Properties predicted by machine learning for known or invented materials.

A nitrogen dopant on a sulfur site (N_S) in Na₂Ga₂SiS₆ (Fdd2, no. 43) (under the most favorable growth conditions for the defect) was studied in ML-r2SCAN with HSE06 band edges (remark: further charges may be stable), where its ΔH_f (E_F = E_VBM + E_g/2) equals 1.8 eV. Within an ML model of the study of a defect (r2SCAN+rVV10, against HSE06's band edges, with one trapped carrier's self-interaction removed), a boron dopant on a silicon site (B_Si) in Ba₃SiS₅ (Pnma, no. 62) (remark: further charges may be stable) is found to have a defect formation energy E_f (E_F at midgap, most favorable chemical potentials) of -0.1 eV. Interstitial Ag in VAg6PO8 (C2) was studied in an ML model of the study of a defect (r2SCAN, against HSE06's band edges) (remark: further charges may be stable), where its defect formation energy E_f (E_F at midgap, most favorable chemical potentials) equals 0.8 eV. Cu on Li's site in Li5CuS3 (C2/c) (in the growth that favours it most) was studied in ML-r2SCAN+rVV10 with HSE06 band edges (remark: further charges may be stable), where its ΔH_f (E_F = E_VBM + E_g/2) equals 0.4 eV. An arsenic dopant on a selenium site (As_Se) in Bi₁₀Se₁₉ (P4₂/n, no. 86) (under the most favorable growth conditions for the defect) was studied in ML-r2SCAN+rVV10 with HSE06 band edges (remark: further charges may be stable), where its ΔH_f (E_F = E_VBM + E_g/2) equals 0.6 eV. A missing mercury atom (v_Hg) in HgMnGa₄S₈ (P4̄, no. 81) (under the most favorable growth conditions for the defect) was studied in ML-r2SCAN+rVV10 with HSE06 band edges (remark: further charges may be stable), where its ΔH_f (E_F = E_VBM + E_g/2) equals 1.0 eV. Within ML-r2SCAN with HSE06 band edges, a hydrogen interstitial (Hᵢ) in Ga₂AlN₃ (Imm2, no. 44) (under the most favorable growth conditions for the defect) (remark: further charges may be stable) is found to have a ΔH_f (E_F = E_VBM + E_g/2) of 1.8 eV. Within ML-r2SCAN with HSE06 band edges, O on P's site in CdP4 (P21/c) (in the growth that favours it most) (remark: further charges may be stable) is found to have a ΔH_f (E_F = E_VBM + E_g/2) of 1.6 eV. Within ML-r2SCAN with HSE06 band edges, a strontium dopant on a silver site (Sr_Ag) in AgGaSe₂ (I4̄2d, no. 122) (under the most favorable growth conditions for the defect) (remark: further charges may be stable) is found to have a ΔH_f (E_F = E_VBM + E_g/2) of 1.2 eV. A zirconium dopant on a scandium site (Zr_Sc) in CuScO₂ (P6₃/mmc, no. 194) (under the most favorable growth conditions for the defect) was studied in ML-r2SCAN with HSE06 band edges (remark: further charges may be stable), where its ΔH_f (E_F = E_VBM + E_g/2) equals 1.5 eV. Within ML-r2SCAN with HSE06 band edges, O on S's site in CdS (F-43m) (in the growth that favours it most) (remark: further charges may be stable) is found to have a ΔH_f (E_F = E_VBM + E_g/2) of 0.6 eV. Within ML-r2SCAN+rVV10 with HSE06 band edges, a missing beryllium atom (v_Be) in Be₃Sb₂ (P3̄m1, no. 164) (under the most favorable growth conditions for the defect) (remark: further charges may be stable) is found to have a ΔH_f (E_F = E_VBM + E_g/2) of 0.0 eV.